film of ZrRu(110) on BaTe2(101) | ML-r2SCAN+rVV10 with HSE06 band edges (remark: this method failed a lab check) | E_c − E_F at the interface: 0.82 eV
Fm-3m HfN(100) on P42/mnm RuIn3(100) | ML-r2SCAN+rVV10 with HSE06 band edges (remark: this method failed a lab check) | E_c − E_F at the interface: 0.30 eV
film of AuSn(10-11) on GaTe(20-1) | ML-r2SCAN+rVV10 with HSE06 band edges (remark: this method failed a lab check) | E_c − E_F at the interface: 0.75 eV
Fm-3m Ir(100) on Pnma CaSnO3(001) | ML-r2SCAN+rVV10 with HSE06 band edges (remark: this method failed a lab check) | E_c − E_F at the interface: 0.97 eV